formula  space group  method  r2SCAN-BTE orientationally averaged lattice thermal conductivity at 300 K in the isotopically pure limit [W/m·K]
Mg5SiAs2  R-3m, No. 166  ML-r²SCAN  3.3